Cr (Im-3m), dilute In solute by ML-r²SCAN => ΔH_sol (elemental solute reference) 1.2 eV
body-centered tetragonal In, dilute As solute by ML-r²SCAN => ΔH_sol (elemental solute reference) 0.4 eV